{"compound": "face-centered cubic Rh", "system": "dilute solid solution of yttrium", "method": "ML-r2SCAN meta-GGA", "dissolution energy from the elemental solute [eV]": -1.12}